Approximate values: calculated results with some random noise added.

Turning to the interface between amorphous Ba0.8Nb0.2O1.11N0.12 and 4H-SiC (remark: a learned potential made the glass; this method failed a lab check: barrier for electrons), the approximate r2SCAN with hybrid band edges electron tunneling barrier amounts to about -0.36 eV.
Our approximate HSE estimate of the impurity energy in bulk GaP relative to bulk silicon for interfacial Na_i in GaP/Si(001) (1.69 × 10¹⁴ atoms per square centimeter) is about 0.12 eV.
This section concerns the Al0.25Ga0.75As0.75P0.25/GaAs heterojunction on GaAs(001), whose valence-band offset (Al0.25Ga0.75As0.75P0.25 minus GaAs) in approximate HSE06 + spin-orbit coupling is about -0.14 eV.
The predicted binding energy (energy released on pairing) for neutral defects for a complex of an aluminum substitutional on gallium and a fluorine substitutional on oxygen in InGaZnO4 (indium gallium zinc oxide) (P2/m, alloy with ordered site occupancy), using approximate HSE, is 0.12 eV.
With approximate r²SCAN, the ΔE_seg (Si0.75Ge0.25 bulk → interface) for the Si0.75Ge0.25/Si(001) heterostructure with an interfacial Ge or Si atom replaced by Ga (0.84 × 10¹⁴ atoms per square centimeter) (remark: the alloy is an ordered stand-in) is about 0.04 eV.
Here the ΔE_seg (In0.5Ga0.5P bulk → interface) for In0.5Al0.5P on (001) In0.5Ga0.5P with S substitution for P at the interface (1.55 × 10¹⁴ atoms per square centimeter) is given by approximate HSE as about 0.0 eV.
The binding energy (energy released on pairing) for neutral defects that approximate HSE assigns to a vacancy of Ga next to a vacancy of O in β-Ga2O3 (C2/m) (remark: v_Ga–v_O can rearrange into a lower defect; v_Ga can rearrange into a lower defect) is 5.36 eV.
Within approximate HSE, the binding energy (energy released on pairing) for neutral defects for a complex of a tin substitutional on gallium and a tin substitutional on indium in InGaZnO4 (indium gallium zinc oxide) (P2/m, alloy with ordered site occupancy) comes to about -0.2 eV.
Applied to P21 HfZrO4(001) [ferroelectric hafnia (100)] on I23 Bi12SiO20(100), approximate r2SCAN+rVV10 with HSE06 band edges gives the valence-band offset (HfZrO4 minus Bi12SiO20) as -1.6 eV.
What does approximate r²SCAN give for the ΔE_seg (Si0.5Ge0.5 bulk → interface) of interfacial Cu_i in Si0.5Ge0.5/Si(111) (1.95 × 10¹⁴ atoms per square centimeter) (remark: another sort of site lies lower; the alloy is an ordered stand-in)? -0.3 eV.
Using approximate r2SCAN+rVV10 with HSE06 band edges, we find that the n-type SBH for Rb2Se(110) (Fm-3m) with a ScPt(110) (Pm-3m) overlayer (remark: this method failed a lab check: a barrier's change between two metals on one substrate) is 0.37 eV.
Note on Se in the Mo matrix (T = 750 K): solute segregation energy at the strongest trapping site with approximate r²SCAN is -1.88 eV.
Question: For F_i diffusion in monoclinic HfO2 (charge state +1) (remark: The r2SCAN search in 96 sites also met a path whose top is at only about 1.8 eV; At the highest saddle the closed shell isn't the lowest electronic state; If the spin changes on the way, to 2 unpaired electrons, the barrier in r2SCAN could be as low as 1.86 eV; If the spin changes on the way, to 2 unpaired electrons, the barrier in HSE06 could be as low as 2.31 eV), what is the 2D migration barrier in the (1 0 0) plane in approximate r²SCAN? Answer: about 2.13 eV.
In approximate HSE, the binding energy (energy released on pairing) for n-type limit, EF = Ec associated with a complex of a boron substitutional on carbon and a missing silicon atom in 4H-SiC (remark: B_C–v_Si can rearrange into a lower defect; v_Si(-4) may not be converged; v_Si can rearrange into a lower defect) is about -0.87 eV.
As for an interfacial Sc impurity occupying the Al, Ga or In site in the In0.5Al0.5P-on-In0.5Ga0.5P(001) heterostructure (1.55 × 10¹⁴ atoms per square centimeter), the energy change on moving the impurity from the main interface site to the Ga site in the second atomic layer of In0.5Ga0.5P with approximate r²SCAN comes out at about 0.0 eV.
For a system consisting of N migration by the interstitial mechanism in Y2O3 (Ia-3, bixbyite, charge -3) (remark: In r2SCAN a form with the displaced host atom further from the guest, or the host further rearranged, lies up to 0.3 eV below the lowest compact form), the approximate HSE migration energy (Em) for three-dimensional transport is 2.61 eV.
